formula	theory	remark	interfacial work of separation [J/m²]
Pb(111) on ThO2(111) (fluorite structure)	ML-r2SCAN+rVV10	this method failed a lab check	0.46